Values estimated by a neural network for materials that may not exist (not first-principles results):

formula; symmetry; method; bulk elastic modulus [GPa]
LaRuIrSi2; I-4m2; ML-PBEsol; 146
La₇PmBi₇IO₃₂; No. 3; ML-r2SCAN; 117